- PdBr2 (space group R-3): ML-r2SCAN+rVV10 electron effective mass m* 1.72 m₀
- CsLiCdTe2 (space group No. 156): ML-r2SCAN+rVV10 electron effective mass m* 0.178 m₀
- K2NaBi3O8 (space group I41/a): ML-DFT (r2SCAN) electron effective mass m* 0.58 m₀
- K4CdAsP (space group No. 160): ML-r2SCAN+rVV10 electron effective mass m* 0.29 m₀
- Zn2Be8Se7Te3 (space group No. 3): ML-r2SCAN+rVV10, without spin-orbit coupling, over all directions electron effective mass m* 0.46 m₀
- ThFeGe3H6Os2 (space group No. 8): ML-DFT (r2SCAN) electron effective mass m* 1.47 m₀
- SrAu2F8 (space group I-4c2): ML-DFT (r2SCAN) electron effective mass m* 4.5 m₀
- Sc3SiCN3 (space group No. 6): ML-r2SCAN+rVV10 electron effective mass m* 0.49 m₀